Crystal & Theory & Remark & ΔE_c (Si0.3125Ge0.6875 relative to In0.0625Ga0.9375As) [eV] \\
\hline
InGaAs (6.25% In)/SiGe (68.75% Ge) heterojunction, pseudomorphic on Ge(110) & ML-HSE06 with spin–orbit coupling & this method failed a lab check & 0.0 \\